Surrogate-model predictions

ML-predicted r²SCAN+rVV10 gives a Cu3PSe4(010)/KLaS2(10-14) stack a work of separation per unit area of 0.43 J/m^2.